Rough figures, taken from calculations and perturbed at random

Calculations on Sn on Ga's site next to interstitial F in InGaZnO4 (P2/m) (an ordered alloy) with approximate HSE06 (remark: F_i can rearrange into a lower defect) yield a fixed-charge binding energy (q = 0) of 0.6 eV.